Estimates, from a fitted model

# ML-estimated electrical resistivity [microhm-centimetres]; ML-estimated enthalpy of formation [eV/atom]
Al2LuGa4 29 -0.32
Li3Tb3CuGe2 80 -0.59
Si4Cr2O 130 -0.64
LuFe3B (Pm-3m, cubic) 120 -0.28
EuPt3Si 90 -0.96
HfWSi 67 -0.63
CePtSn3.57Ca0.43 100 -0.75
LaCo2 79 -0.10
CaFeSbF 1500 -1.77
Zr4GaN3 (P63/mmc, hexagonal) 110 -1.61
ScCuSb 41 -0.69
CeB2Os3 90 -0.40
NiBi2 45 -0.02
Pt11Al8 (Pnma) 42 -0.96
DyHf3B 61 -0.34
CaCu4P2 29 -0.47
Sr3PbN 470 -0.79
Fe2NiGe2 120 -0.17
Yb2Ag6P5 52 -0.45
Li2SiPt 19 -0.69
EuGe5 130 -0.31
ZrB6 30 -0.34
CeAl5 37 -0.34
Sm8Ir2Se (P42/mnm, tetragonal) 240 -0.74